Estimates, from a fitted model

Columns: ML-estimated Debye temperature [K]; ML-estimated thermal conductivity k [W/m·K]
OMn₄Al₈ 523 9.7
CuLaP₂ 338 13.7
Mo₅Si₂.₁P₀.₉ 449 14.7
AgGdBaS₃ 245 1.00
YAl20Au2 402 35.7
Nb₅SiC₂ [I4/mcm, #140] 513 21.1
PtCuSr 223 53
Zr₀.₄Nb₄.₃₇Te₄ 255 2.49
Lu2InNi2 243 26.8
TePd2 195 10.9
BeTe₀.₄Se₀.₆ 388 32.7
LaSi₂Cr [P2₁/m, #11] 353 4.33
Sc₃K₂As₃ 262 6.8
NaGa₂Ge₂Pd₈ 271 19.5
Ni₁₃Sr 409 47.8
Ca₂YbP₂ 325 2.84